Surrogate-model predictions for known or invented materials (not simulated directly)

* Mg2Ti3Pd2AuIn3 [P3m1]: ML-HSEsol electronic dielectric constant 22
* glassy In-Zn-Sn-O (cation ratio In:Zn:Sn = 72:17:11): ML-r2SCAN+rVV10 (remark: a learned potential made the glass) formation energy per atom -1.7 eV per atom
* Pnma YF3(010) on Pnnm In4Te3(010): ML-r2SCAN+rVV10 (remark: this method failed a lab check) ideal work of separation (W_sep) 0.2 J/m²
* K₇CaY₂B₁₅O₃₀ [R32], hydrogen incorporated on the oxygen sublattice, in the growth that favours it most: ML-r2SCAN with HSE06 band edges (remark: further charges may be stable) ΔHf (EF = E_VBM + Eg/2) 1.4 eV
* glassy silicon magnesium oxide (Mg/(Si+Mg) = 0.46): ML-r²SCAN (remark: a learned potential made the glass) formation energy per atom -2.9 eV per atom
* RbCrV₂O₇ [P2/c], (010) surface, from the bulk band edges: ML-HSE06 ionisation energy 6.7 eV
* Dy₃SnN [Pm3̄m], (110) surface: ML-r²SCAN WF 2.8 eV
* tetragonal Ni₃P(110)/cubic PbS(100) stack: ML-r2SCAN+rVV10 with HSE06 band edges (remark: this method failed a lab check) barrier height ΦBn -0.1 eV
* SiSnTe₃ [R3̄], (101̄4) surface, from the bulk band edges: ML-HSE06 ionisation energy 5.1 eV
* Na₃OBr [P6₃/mmc]: ML-r²SCAN predicted energy gap 2.4 eV
* single-layer GeS/Td-MoTe₂ interface: ML-r2SCAN+rVV10 rigid work of separation 0.3 J/m²
* SrSn0.25Ti0.75O3/Sr0.5Ca0.5Zr0.75Ti0.25O3 on NdScO3(001): an ML model of a dielectric-dependent hybrid with spin–orbit coupling (remark: this method failed a lab check) conduction band discontinuity ΔEc (positive if higher in Sr₀.₅Ca₀.₅Zr₀.₇₅Ti₀.₂₅O₃) 0.7 eV
* In₀.₁₈₇₅Al₀.₈₁₂₅Sb/In₀.₁₂₅Al₀.₆₂₅Ga₀.₂₅As₀.₅Sb₀.₅ heterostructure, (001) orientation, at the in-plane lattice constant of InP: ML-HSE06 with spin–orbit coupling (remark: this method failed a lab check) valence band discontinuity ΔEv (positive if higher in In₀.₁₈₇₅Al₀.₈₁₂₅Sb) 0.4 eV
* ZnTe [P6₃mc], lithium incorporated on the zinc sublattice: ML-HSE06 (remark: further charges may be stable) (0/-1) charge transition level above the VBM 0.1 eV
* Fddd Ag2SeO4(001) on P63mc BeO(0001)B, fit 3: ML-r2SCAN+rVV10 (remark: this method failed a lab check) ideal work of separation (W_sep) 1.3 J/m²
* BaBiCuSe₃ [P2₁/m]: ML-r2SCAN+rVV10 hole effective mass 1.5 m₀
* single-layer BiOCl/PtTe interface: ML-r2SCAN+rVV10 rigid work of separation 0.2 J/m²
* NaNbO₃ [P6₃mc]: ML-r²SCAN elastic shear modulus 40 GPa
* ScBiBr₂Cl₄ [C2/c], (110) surface, from the bulk band edges: ML-r²SCAN ionisation energy 7.7 eV
* glassy As–P–S (58 at.% As, 12 at.% P and 30 at.% S): ML-r2SCAN+rVV10 (remark: a learned potential made the glass) formation energy per atom 0.0 eV per atom
* Li₄Bi₂Sb₂Se₇O [R3c], lithium antisite on the antimony site, in the growth that favours it most: ML-r2SCAN with HSE06 band edges (remark: further charges may be stable) ΔHf (EF = E_VBM + Eg/2) 0.6 eV
* NaPa₃O₈ [P3̄m1], (0001) surface: ML-r2SCAN+rVV10 ionisation energy 5.1 eV
* film of trigonal Ag₂F(101̄0) on trigonal ZrTe₂(0001): ML-r2SCAN+rVV10 (remark: this method failed a lab check) ideal work of separation (W_sep) 0.7 J/m²
* glassy As–Te (15 at.% As and 85 at.% Te): ML-r2SCAN+D3 (remark: a learned potential made the glass) formation energy per atom 0.1 eV per atom
* Ba₂Gd(LuO₃)₂Cl [P2₁/m]: ML-HSE06 predicted energy gap 4.8 eV
* glassy Lu–In–Te (35 at.% Lu, 22 at.% In and 43 at.% Te): ML-r2SCAN+rVV10 (remark: a learned potential made the glass) Young's modulus 43 GPa
* Mg₆InAsAu₅ [R3m]: ML-r²SCAN elastic shear modulus 25 GPa
* Sc₅Zn₃Ge₂N₃O₁₀ [C2]: ML-r²SCAN effective mass of electrons 0.5 m₀
* ZnS₀.₄₃₇₅Te₀.₅₆₂₅/In₀.₈₁₂₅Al₀.₁₈₇₅P heterostructure, (001) orientation, at the in-plane lattice constant of AlAs₀.₈₁₂₅Sb₀.₁₈₇₅: ML-HSE06 with spin–orbit coupling (remark: this method failed a lab check) valence band discontinuity ΔEv (positive if higher in ZnS₀.₄₃₇₅Te₀.₅₆₂₅) 0.2 eV
* RbLi₃CrO₆ [Pmn2₁]: ML-r2SCAN, over all directions effective mass of electrons 17 m₀
* Ta₄TiAl₃Ni₁₀Ir₆ [P3̄], (0001) surface: ML-r²SCAN WF 4.8 eV
* Ba₂InSbO₆ [Fm3̄m], nitrogen incorporated on the antimony sublattice, in the growth that favours it most: ML-r2SCAN with HSE06 band edges (remark: further charges may be stable) ΔHf (EF = E_VBM + Eg/2) 6.3 eV